Rough figures, taken from calculations and perturbed at random

[approximate HSE06] alpha-quartz SiO2 in P3221, C_Si-F_O complex (remark: the host may rearrange around F_O(0)): pair binding energy (C_Si(0) + F_O(0) → C_Si–F_O(0)) = 2.55 eV